formula & space group & functional & remark & result \\
\hline
BaSrGa4O8 & P-31m & ML-r2SCAN meta-GGA & without LO-TO splitting & highest Γ-point phonon frequency 830 cm^-1 \\
ITZO glass (In:Sn:Zn = 68:17:15) & - & ML-r2SCAN+rVV10 & a learned potential made the glass & dens. 6.72 g/cm3 \\